ZnMgSe (81.25% Zn)/HgCdSe (50% Hg) heterostructure on Hg0.6875Zn0.3125Se(001) | ML-HSE06+SOC (remark: this method failed a lab check) | hole barrier from the first layer into the second -0.29 eV
DyPtAu in Pnma | ML-r2SCAN | energy of formation -1.07 eV/atom
a-Al-Mg-Y-O (cation ratio Al:Mg:Y = 80:12:8) | ML-r2SCAN+rVV10 (remark: a learned potential made the glass) | Young's modulus 145 GPa
In2Se3Ti in #11, (10-1) surface | ML-RPBE | adsorption energy of O by RPBE 0.66 eV
Sc3Sb2Te in P63/mmc | ML-r2SCAN | phonon-limited resistivity at 300 K 26.1 μΩ cm
AlLu2O6Sc in #14 | ML-HSE06 | estimated band gap 6.75 eV
Sc2MoO6 in P1 | ML-r2SCANh | estimated band gap 3.53 eV
WCd on amorphous Al2O3 | ML-r2SCAN (remark: a learned potential made the glass; this method failed a lab check) | effective work function 3.95 eV
Ta3Ag on amorphous HfSiO4 | ML-r2SCAN (remark: a learned potential made the glass; this method failed a lab check) | effective work function 4.06 eV
AgBi2KSe2Te2 in #166, (01-15) surface | ML-r2SCAN+rVV10 | surface energy 0.43 J/m2
a-Sr-H (5 at.% H, balance Sr, ρ = 2.196 g/cm³) | ML-r2SCAN+rVV10 (remark: a learned potential made the glass) | Young's modulus 21.3 GPa
CuZnAlTe3 in Cm | ML-r2SCAN+rVV10 | estimated band gap 1.22 eV
Cu3K2P2Rb in #166 | ML-r2SCAN | electronic permittivity by r2SCAN 6.50
Pna21 BiInO3(010) on Fm-3m Li2Se(110), fit 2 | ML-r2SCAN+rVV10 (remark: this method failed a lab check) | work of separation 1.34 J/m²
BaGe4O9 in #59, Ba_i migration, ion charge: 2, path: the easiest | ML-HSE06 on a learned potential's paths | migration barrier 2.41 eV
Mn6O8Zr in #225 | ML-HSE06 | energy of formation -2.20 eV/atom